Surrogate-model predictions

4H-carborundum, fluorine-calcium pair (Fᵢ–Ca_C); surrogate DFT-HSE06; E_bind (isolated defects minus complex) for neutral defects 3.18 eV